Students should remember that Na2Bi2H2I8O25 has an ML-estimated band gap of 3.5 eV.